Within ML-r²SCAN+rVV10, ML phosphorene contacted by Nb2CS2 is found to have a unrelaxed work of separation of 0.33 J/m².
Oxygen-site chlorine in trigonal Ta4Ba5O15 in P-3m1 was studied in ML-r²SCAN with HSE06 band edges (remark: further charges may be stable), where its transition level above valence band (+1/0) equals 4.29 eV.
Within ML-DFT (r2SCAN), trigonal gadolinium oxysulfide (Gd2O2S) in P-3m1 is found to have a hole mass of 1.26 m_e.
tetragonal RhNdSi3(110) surface in I4mm was studied in ML-DFT (r2SCAN), where its work function equals 4.08 eV.
HfNi2Si2/Si(111), with Se segregation was studied in ML-r²SCAN with HSE06 band edges (remark: this method failed a lab check), where its electron barrier equals 0.40 eV.
In(101)/KMgF3(110) (cubic perovskite structure) was studied in ML-r²SCAN+rVV10 with HSE06 band edges, where its electron barrier equals 3.01 eV.
a-LaSiOx (La:Si = 51:49) was studied in ML-DFT (r2SCAN) (remark: a learned potential made the glass), where its static dielectric constant equals 14.3.
tetragonal Pt7Ag3Zn9Hf2La3 in P4/nmm was studied in ML-DFT (r2SCAN), where its plasma frequency equals 3.52 eV.
The (20-1) facet of monoclinic sodium dititanate (Na2Ti2O5) in C2/m was studied in ML-r²SCAN+rVV10, where its ionization energy equals 5.84 eV.
monoclinic ordered Sm3AlZn0.5Cd0.5S7 in P2 (evaluated at temperature T = 300 K) was studied in ML-DFT (r2SCAN), where its isotopically pure lattice thermal conductivity equals 1.05 W/(m K).
Within ML-r²SCAN+rVV10, a-HfPTaOx (Hf:P:Ta = 48:40:12) (remark: a learned potential made the glass) is found to have a Young's modulus of 82 GPa.
Within ML-DFT (r2SCAN), Ta–Hf–B metallic glass (64 at.% Ta, 17 at.% Hf and 19 at.% B) (remark: a learned potential made the glass) is found to have a density of 14.78 g/cm³.